ML estimates for real and hypothetical materials (not simulated directly).

| crystal | method | γ_int [J/m^2] |
|---|---|---|
| interface between NiSi2 and 4H-SiC(0001) | ML-r²SCAN | 1.57 |
| interface between La2Ni3 and InP(001) | ML-r²SCAN | -2.14 |
| interface between Ti5Si3 and β-Ga2O3(010) | ML-r²SCAN | -0.39 |
| LaZn5 on GaAs(001) | ML-r²SCAN | 0.03 |